Estimates, from a fitted model

Q: What is the ML-estimated formation enthalpy of UFeSe4?
A: -0.90 eV per atom.